At the ML-r²SCAN+U and HSE06 level, monoclinic barium vanadium oxide (Ba2V3O10) [C2/m] shows an electronic permittivity of 3.84.
At the ML-r²SCAN level, tetragonal Bi2S4SeZr [P4/mmm] shows an electronic permittivity by r2SCAN of 13.5.
At the ML-r²SCAN level, triclinic ErNaO4Si [P-1] shows an electronic permittivity of 2.94.
According to ML-r²SCAN, tetragonal Cd5P2Se2 [P-4m2] has an electronic permittivity by r2SCAN of 9.0.
According to ML-HSE06, Ga3Al5Sb8 [Pmmn] has an electronic permittivity of 11.5.
According to ML-r²SCAN, orthorhombic HfF4 (hafnium tetrafluoride) [P212121] has an electronic permittivity by r2SCAN of 2.60.
At the ML-HSE06 level, trigonal lithium platinum carbide (Li2PtC2) [P-3m1] shows an electronic permittivity of 10.6.
According to ML-HSE06, monoclinic KLuW2O8 (potassium lutetium tungstate) [P2/c] has an electronic permittivity of 3.66.
According to ML-HSE06, CdInGaO4 [P-3m1] has an electronic permittivity of 3.82.
According to ML-r²SCAN, monoclinic ordered Na1.5Li0.5CuF4 [P21/c] has an electronic permittivity of 2.27.
At the ML-r²SCAN level, Cr2CdW3Se5S5 [P21] shows an electronic permittivity of 11.2.
At the ML-HSE06 level, rhombohedral technetium sodium gallium oxide (TcNa2GaO6) [R3] shows an electronic permittivity of 4.62.
At the ML-r²SCAN level, monoclinic lanthanum copper oxide (La3CuO5) [P21/c] shows an electronic permittivity of 4.76.
According to ML-r²SCAN, tetragonal calcium thorium vanadium oxide (CaThV2O8) [I-4m2] has an electronic permittivity by r2SCAN of 3.94.
At the ML-r²SCAN level, trigonal barium lanthanum zirconium oxide (BaLa4Zr4O15) [P3c1] shows an electronic permittivity of 4.58.
At the ML-HSE06, on the structure from r²SCAN+U level, monoclinic rubidium sodium manganese oxide (Rb2NaMnO4) [P21/m] shows an electronic permittivity of 2.76.
According to ML-HSE06, monoclinic IKMoO6 [P21/c] has an electronic permittivity of 3.56.
According to ML-HSE06, on the structure from r²SCAN, triclinic ordered Ba0.75Ca0.25SiSe0.75S2.25 [P1] has an electronic permittivity in HSE06 of 4.51.
At the ML-r²SCAN level, tetragonal Ca3P2SeSr [P-4m2] shows an electronic permittivity by r2SCAN of 5.72.
At the ML-HSE06 level, monoclinic O4PSbSr [Cm] shows an electronic permittivity of 3.27.
At the ML-HSE06 level, Cu4Al4TeSe7 [P2] shows an electronic permittivity of 6.43.
According to ML-r²SCANh, monoclinic In2O10V3 [P21/c] has an electronic permittivity of 4.75.
At the ML-r²SCAN level, triclinic AsCs2F4O3Y [P-1] shows an electronic permittivity of 2.40.
According to ML-r²SCAN, monoclinic Ag2MgSSiTe3 [Cm] has an electronic permittivity of 7.43.